ZrRu (100) [Pm$\bar{3}$m] contact to NaBr (100) [Fm$\bar{3}$m]; ML-r2SCAN+rVV10 with HSE06 band edges (remark: this method failed a lab check); electron injection barrier 1.05 eV
TiN (100) [Fm$\bar{3}$m] contact to ZnSe (110) [F$\bar{4}$3m]; ML-r2SCAN+rVV10 with HSE06 band edges (remark: this method failed a lab check); electron injection barrier 0.47 eV
RhTe (10$\bar{1}$1) [P6$_3$/mmc] contact to In$_6$S$_7$ (001) [P2$_1$/m]; ML-r2SCAN+rVV10 with HSE06 band edges (remark: this method failed a lab check); electron injection barrier 0.26 eV
Immm V3B4(001) on P-4m2 AlInAs2(100) [zincblende (110)]; ML-r2SCAN+rVV10 with HSE06 band edges (remark: this method failed a lab check); electron injection barrier 0.60 eV
P-6m2 MoP(10-10) on Pbcn Rh2O3(100); ML-r2SCAN+rVV10 with HSE06 band edges (remark: this method failed a lab check); electron injection barrier 1.07 eV
NiS (02$\bar{2}$1) [R3m] contact to Nb$_2$O$_5$ (001) [C2/c]; ML-r2SCAN+rVV10 with HSE06 band edges (remark: this method failed a lab check); electron injection barrier 0.58 eV
PdCoO$_2$ (01$\bar{1}$2) [R$\bar{3}$m] contact to KO (111) [Cmce], lattice match 3; ML-r2SCAN+rVV10 with HSE06 band edges (remark: this method failed a lab check); electron injection barrier 3.51 eV
TaO$_2$ (100) [P4$_2$/mnm] contact to AlAs (110) [F$\bar{4}$3m]; ML-r2SCAN+rVV10 with HSE06 band edges (remark: this method failed a lab check); electron injection barrier 0.99 eV
Pm-3m TbHg(110) on Pm-3m Ca3BiN(100), fit 3; ML-r2SCAN+rVV10 with HSE06 band edges (remark: this method failed a lab check; 4f levels left out); electron injection barrier 0.63 eV
Er (0001) [P6$_3$/mmc] contact to SiC$_2$N$_4$ (111) [Pn$\bar{3}$m]; ML-r2SCAN+rVV10 with HSE06 band edges (remark: this method failed a lab check; 4f levels left out); electron injection barrier 1.97 eV
TaP (001) [I4$_1$md] contact to BiOCl (001) [P4/nmm]; ML-r2SCAN+rVV10 with HSE06 band edges (remark: this method failed a lab check); electron injection barrier 0.06 eV
YB$_2$ (10$\bar{1}$0) [P6/mmm] contact to Si$_2$CN$_4$ (100) [Aea2]; ML-r2SCAN+rVV10 with HSE06 band edges (remark: this method failed a lab check); electron injection barrier 2.86 eV